A fitted model's guesses for real and hypothetical materials (not calculations).

SiO2/HfO2 (amorphous, oxide dipole layer with Ta/Be = 75/25) was studied in ML-r²SCAN (remark: a learned potential made the glass; this method failed a lab check; the HfO2 is largely crystalline), where its gate threshold voltage shift equals -0.067 V.

Within ML-r²SCAN, GaO_x-inserted amorphous SiO2/HfO2 at a cation dose of 10.9×10¹⁴ cm⁻² (remark: a learned potential made the glass; this method failed a lab check; the HfO2 is largely crystalline) is found to have a gate threshold voltage shift of 0.134 V.

amorphous SiO2/HfO2 with an oxide layer of V was studied in ML-r²SCAN (remark: a learned potential made the glass; this method failed a lab check; the HfO2 is largely crystalline), where its gate threshold voltage shift equals -0.233 V.

Within ML-r²SCAN, amorphous SiO2/HfO2 with a mixed-oxide dipole layer (50% Be, 50% La, 3.6×10¹⁴ cations/cm²) (remark: a learned potential made the glass; this method failed a lab check; the HfO2 is largely crystalline) is found to have a gate threshold voltage shift of -0.354 V.

Within ML-r²SCAN, SiO2/HfO2 (amorphous, oxide dipole layer with Po/U = 75/25) (remark: a learned potential made the glass; this method failed a lab check; the HfO2 is largely crystalline) is found to have a gate threshold voltage shift of -0.789 V.

Within ML-r²SCAN, SiO2/HfO2 (amorphous, oxide dipole layer with Pa/Eu = 75/25) (remark: a learned potential made the glass; this method failed a lab check; the HfO2 is largely crystalline) is found to have a gate threshold voltage shift of -0.210 V.

amorphous SiO2/HfO2 with a mixed-oxide dipole layer (50% Ga, 50% Lu, 3.6×10¹⁴ cations/cm²) was studied in ML-r²SCAN (remark: a learned potential made the glass; this method failed a lab check; the HfO2 is largely crystalline), where its gate threshold voltage shift equals -0.078 V.

Within ML-r²SCAN, SiO2/HfO2 (amorphous, oxide dipole layer with Ac/Na = 75/25) (remark: a learned potential made the glass; this method failed a lab check; the HfO2 is largely crystalline) is found to have a gate threshold voltage shift of -0.920 V.

SiO2/HfO2 (amorphous, oxide dipole layer with Ra/Dy = 75/25) was studied in ML-r²SCAN (remark: a learned potential made the glass; this method failed a lab check; the HfO2 is largely crystalline), where its gate threshold voltage shift equals -0.944 V.

SiO2/HfO2 (amorphous, oxide dipole layer with Ga/Sc = 75/25) was studied in ML-r²SCAN (remark: a learned potential made the glass; this method failed a lab check; the HfO2 is largely crystalline), where its gate threshold voltage shift equals 0.048 V.

SiO2/HfO2 (amorphous, oxide dipole layer with Ga/Nb = 75/25) was studied in ML-r²SCAN (remark: a learned potential made the glass; this method failed a lab check; the HfO2 is largely crystalline), where its gate threshold voltage shift equals 0.090 V.

SiO2/HfO2 (amorphous, oxide dipole layer with Ta/Te = 75/25) was studied in ML-r²SCAN (remark: a learned potential made the glass; this method failed a lab check; the HfO2 is largely crystalline), where its gate threshold voltage shift equals -0.527 V.

SiO2/HfO2 (amorphous, oxide dipole layer with Ce/Th = 75/25) was studied in ML-r²SCAN (remark: a learned potential made the glass; this method failed a lab check; the HfO2 is largely crystalline), where its gate threshold voltage shift equals -0.470 V.

amorphous SiO2/HfO2 with an oxide layer of 75% Mg and 25% Pr was studied in ML-r²SCAN (remark: a learned potential made the glass; this method failed a lab check; the HfO2 is largely crystalline), where its gate threshold voltage shift equals -0.435 V.

Within ML-r²SCAN, SiO2/HfO2 (amorphous, oxide dipole layer with B/Bi = 50/50) (remark: a learned potential made the glass; this method failed a lab check; the HfO2 is largely crystalline) is found to have a gate threshold voltage shift of -0.603 V.

amorphous SiO2/HfO2 with an oxide layer of 75% Ga and 25% Ca was studied in ML-r²SCAN (remark: a learned potential made the glass; this method failed a lab check; the HfO2 is largely crystalline), where its gate threshold voltage shift equals -0.215 V.